Surrogate-model predictions

Within estimated r2SCAN+rVV10, a rock-salt TbTe (100)/cubic Fe3O4 (100) stack is found to have a work of separation of 2.1 J/m².
Within estimated r2SCAN+rVV10, an orthorhombic Mo2C (101)/trigonal TiSe2 (0001) stack is found to have a work of separation of 2.02 J/m².